Surrogate-model predictions

Within ML-r²SCAN+rVV10, cubic TaN (100) covered by Zr3Te (100) is found to have a work of separation of 2.35 J/m².
Within ML-r²SCAN+rVV10, Na (100) covered by CoB (110) is found to have a work of separation of 1.82 J/m².
Cd(0001) on HfC(110) (rock salt structure) was studied in ML-r²SCAN+rVV10 (remark: this method has passed no lab check, and failed one on pairs that react), where its work of separation equals 2.51 J/m².
ZrRu (100) covered by Zr9S2 (001) was studied in ML-r²SCAN+rVV10, where its work of separation equals 4.68 J/m².
Within ML-r²SCAN+rVV10, HgCdTe2 (001) [zincblende (100)] covered by MoP (10-10) (remark: this method failed a lab check: work of separation) is found to have a work of separation of 0.61 J/m².
Bi2Ir2O7 (100) covered by TiGa3 (112) was studied in ML-r²SCAN+rVV10, where its work of separation equals 2.78 J/m².
TiSi (001) covered by TaS3 (10-1) was studied in ML-r²SCAN+rVV10, where its work of separation equals 0.88 J/m².
HoHg (110) covered by Zr2Si (101) was studied in ML-r²SCAN+rVV10, where its work of separation equals 2.55 J/m².
Within ML-r²SCAN+rVV10, Fm-3m Co2MnSi(111) on P-3m1 Ag2BaS2(0001) (remark: this method failed a lab check: work of separation) is found to have a work of separation of 1.83 J/m².
MoB2 (10-14) covered by Sc5Si3 (10-10) was studied in ML-r²SCAN+rVV10, where its work of separation equals 3.78 J/m².
Within ML-r²SCAN+rVV10, R-3m Bi(01-15) on P63/mmc Na3P(10-10) (remark: this method failed a lab check: work of separation) is found to have a work of separation of 0.52 J/m².
Within ML-r²SCAN+rVV10, K2SO4 (001) covered by WC (11-20) (remark: this method failed a lab check: work of separation) is found to have a work of separation of 0.57 J/m².
Within ML-r²SCAN+rVV10, BiOF (001) covered by SrTe (100) is found to have a work of separation of 0.56 J/m².
Within ML-r²SCAN+rVV10, Ta (110) covered by Pt2Si (112) is found to have a work of separation of 4.47 J/m².
Within ML-r²SCAN+rVV10, PrHg (110) covered by ZrGe (001) is found to have a work of separation of 1.86 J/m².
monoclinic MoO2 (10-1) covered by Ru (10-10) was studied in ML-r²SCAN+rVV10, where its work of separation equals 2.38 J/m².